Rough figures, taken from calculations and perturbed at random

Interstitial Ni ($\mathrm{Ni_{i}}$) diffusion in α-quartz germania in P3$_1$21, No. 152 (+2 charge state, unpaired electrons: 2) was studied in approximate r2SCAN, where its [0 0 1] migration barrier equals 0.33 eV.
A substitutional Ti impurity at the In site paired with a substitutional Si impurity at the In site in c-indium(III) oxide was studied in approximate HSE06, where its E$_b$ for Fermi level at the host's own trapped hole's level (positive means attraction) equals 0.11 eV.
Mg on Al's site next to a vacancy of O in θ-Al2O3 in C2/m was studied in approximate HSE06, where its E$_b$ for neutral pair from neutral constituents (positive means attraction) equals 3.07 eV.
An interstitial Fe atom paired with substitutional Al in c-silicon was studied in approximate HSE06, where its trap level E$_t$ − E$_v$ (1+/0) equals 0.3 eV.
Within approximate HSE06, a substitutional Sr impurity at the Hf site paired with a substitutional N impurity at the O site in monoclinic hafnia is found to have an E$_b$ for ($\mathrm{N_{O}}$–$\mathrm{Sr_{Hf}}$)$^{••}$ from $\mathrm{N_{O}}^{••••}$ + $\mathrm{Sr_{Hf}}$′′ (positive means attraction) of 2.38 eV.
A vacancy on the In sublattice paired with a substitutional Sn impurity at the In site in monoclinic InGaZnO$_4$ (IGZO) in P2/m, No. 10 (an ordered alloy) was studied in approximate HSE06, where its trap level E$_t$ − E$_v$ (1-/2-) equals 0.85 eV.
Within approximate HSE06, a substitutional Sb impurity at the Si site paired with a substitutional C impurity at the Si site in zinc-blende SiGe (an ordered alloy) (remark: C_Si–Sb_Si(+1) can rearrange into a lower defect; C_Si(0) can rearrange into a lower defect) is found to have an E$_b$ for E$_F$ at midgap (positive means attraction) of 0.19 eV.
Within approximate HSE06, a native C interstitial paired with substitutional B in cubic C (carbon) in Fd$\bar{3}$m, No. 227 is found to have a trap level E$_t$ − E$_v$ (1-/2-) of 5.14 eV.